Task: estimate the ML-r2SCAN+rVV10 with HSE06 band edges result for a Sr vacancy in tetragonal RbSr2Br5 [I4/mcm, #140] (remark: further charges may be stable).
Answer: (0/-1) acceptor level above the valence band 1.26 eV

Q: What does an ML model of the study of adsorption in HSE06+D4 (starting from r2SCAN's structures) give for monoclinic Ga4Ge3(10-1) [C2/m, #12]?
A: The E_ads(H) from HSE06+D4 is -0.06 eV.

Q: What does ML-DFT (r2SCAN) give for rhombohedral Li6PdZn2(12-32) [R-3m, #166]?
A: The surface energy per unit area is 0.70 J/m^2.

Task: estimate the ML-r2SCAN with HSE06 band edges result for S on the N site in monoclinic Ga3AlN4 [Pm, #6] (at the allowed chemical potentials that minimize its formation energy) (remark: further charges may be stable).
Answer: energy of defect formation with the Fermi level at the gap centre 1.21 eV